# Values estimated by a neural network

## C4H4CoN2O4Re (P2_1/c)
ML-r2SCAN+rVV10 results
hole mass: 11.7 m_e

## Ba8RaCa3W4O24 (P-1)
ML-r2SCAN meta-GGA results
mean electron effective mass: 1.04 m_e

## Li16Be7FeSnGe7Te32 (P-4m2)
ML-HSE06 hybrid DFT results
predicted band gap: 0.97 eV

## film of Nd2O2Se(01-11) (P-3m1) on CdAs2O6(10-11) (P-31m)
ML-r2SCAN+rVV10 with HSE06 band edges results
remark: 4f levels left out
valence offset (film less substrate): 2.92 eV

## Ra3TiIrO7 (I4mm)
ML-r2SCAN meta-GGA results
bulk modulus: 118 GPa

## MoSSe monolayer (S side down) on an Ir(100) electrode
ML-r2SCAN+rVV10 results
unrelaxed work of separation: 1.89 J/m²

## ScIn5Te3S6 (P6_3cm), carriers: electrons
ML-HSE06 with spin-orbit coupling where it matters, over all directions results
mean electron effective mass: 0.66 m_e

## SmTl3Te3 (R-3), (01-12) surface
ML-r2SCAN meta-GGA results
remark: 4f levels left out
ionization energy: 4.55 eV

## nickel diselenide (Pnnm)
ML-r2SCAN meta-GGA results
remark: without LO-TO splitting
highest zone-center phonon frequency: 252 cm-1

## β-(AlxGa1−x)2O3 (x = 0.25)/β-(AlxIn1−x)2O3 (x = 0.75), strained to β-Al0.75In0.5Ga0.75O3 (010)
an ML model of a dielectric-dependent hybrid with spin–orbit coupling results
remark: this method failed a lab check
electron barrier from the first layer into the second: 0.39 eV

## P12H6K2O4 (P2_1/c)
ML-r2SCAN+rVV10 results
mean electron effective mass: 2.03 m_e

## Nd2(SO4)3 (C2/c)
ML-r2SCAN meta-GGA results
remark: without LO-TO splitting
highest zone-center phonon frequency: 1273 cm-1

## In0.625Ga0.375As0.75Sb0.25/GaP1−xSbx (x = 0.6875), strained to In0.5Al0.5Sb (001)
ML-HSE06 with spin–orbit coupling results
remark: this method failed a lab check
electron barrier from the first layer into the second: 0.45 eV

## amorphous Sn59Cu19Si16Ga6 oxide
ML-r2SCAN+rVV10 results
remark: a learned potential made the glass
Young's modulus: 107 GPa

## TlAgTe (Pnma), substitutional iodine on the tellurium site (I_Te)
ML-r2SCAN+rVV10 with HSE06 band edges results
remark: further charges may be stable
transition level above valence band (+1/0): 1.08 eV

## barium magnesium tetrafluoride (Cmc2_1)
ML-r2SCAN meta-GGA results
electronic permittivity by r2SCAN: 2.23